Output of a DFT surrogate for possibly hypothetical materials (not calculations).

HoTe2O5Cl [P-1, No. 2] | ML-r2SCAN+rVV10 | effective mass (holes): 1.8 m0
NH4CsF2 [Pnma, No. 62] | ML-r²SCAN | effective mass (holes): 10 m0
Ca2TeF2 [I4/mmm, No. 139] | ML-r2SCAN, averaged at 300 K, over all directions | direction-averaged hole mass: 0.6 m0
K2Hg3Ge2Se8 [C2] | ML-r2SCAN+rVV10 | effective mass (holes): 0.9 m0
W3TeO12 [R-3, No. 148] | ML-r2SCAN+U | effective mass (holes): 4 m0
AuCu2AsS3 [P-1, No. 2] | ML-r²SCAN | effective mass (holes): 0.9 m0
MgZr2O5 [Cmcm, No. 63] | ML-r²SCAN | effective mass (holes): 2.3 m0
DySc3Br12 [P3_112, No. 151] | ML-r2SCAN+rVV10 | effective mass (holes): 3 m0